Machine-learning estimates, not calculations

crystal & functional & remark & result \\
\hline
cubic ScSb (100) deposited on SnSe (100) [Pnma] & ML-predicted r²SCAN+rVV10 & this method failed a lab check: work of separation & work of separation per unit area 0.43 J m-2 \\
cubic LaPd$_3$ (100) deposited on Cu3Au-type VIr$_3$ (110) & ML-predicted r²SCAN+rVV10 & - & work of separation per unit area 4.19 J m-2 \\
hexagonal Mg (0001) deposited on rhombohedral TlErS$_2$ (0001) & ML-predicted r²SCAN+rVV10 & this method failed a lab check: work of separation & work of separation per unit area 0.33 J m-2 \\
SrVO$_3$ (110) (cubic perovskite type) with a Cu$_3$Au (111) overlayer & ML-predicted r²SCAN+rVV10 & this method has passed no lab check, and failed one on pairs that react & interface separation energy 0.98 J m-2 \\
B2 PrHg (111) deposited on hexagonal Ti$_2$InN (0001) & ML-predicted r²SCAN+rVV10 & - & work of separation per unit area 2.78 J m-2 \\
cation-ordered rock-salt Li$_3$NbO$_4$ (110) deposited on chalcopyrite CuAlTe$_2$ (110) & ML-predicted r²SCAN+rVV10 & - & work of separation per unit area 0.79 J m-2 \\
tetragonal Ni$_3$P (100) deposited on rhombohedral LaCuO$_2$ (01$\bar{1}$2) & ML-predicted r²SCAN+rVV10 & this method failed a lab check: work of separation & work of separation per unit area 1.34 J m-2 \\
β-Co (111) deposited on K2NiF4-type Ba$_2$ZrS$_4$ (101) & ML-predicted r²SCAN+rVV10 & this method failed a lab check: work of separation & work of separation per unit area 1.12 J m-2 \\
O-terminated PtCoO$_2$ (01$\bar{1}$1) (delafossite type) with an Ir (001) overlayer & ML-predicted r²SCAN+rVV10 & this method has passed no lab check, and failed one on pairs that react & interface separation energy 2.9 J m-2 \\
rhombohedral NaBiO$_3$ (0001) deposited on cubic ZnAl$_2$O$_4$ (111) & ML-predicted r²SCAN+rVV10 & - & work of separation per unit area 2.11 J m-2 \\
bct In (110) deposited on cubic K$_2$O (110) & ML-predicted r²SCAN+rVV10 & this method failed a lab check: work of separation & work of separation per unit area 0.93 J m-2 \\
cubic TmMg (100) deposited on olivine-type BeAl$_2$O$_4$ (100) & ML-predicted r²SCAN+rVV10 & this method failed a lab check: work of separation & work of separation per unit area 2.26 J m-2 \\